Estimates from a network trained on simulations for real and hypothetical materials:

We ran ML-r2SCAN+rVV10 on Sr(111) on Sn-ended Zr2SnC(0001) (211 MAX structure) (remark: this method failed a lab check) and found that its work of separation is 1.91 J/m².

When an Au(001)/B₂O₃(011̄1) (trigonal boria structure) stack is calculated with ML-r2SCAN+rVV10 (remark: this method failed a lab check), the work of separation is 0.34 J/m².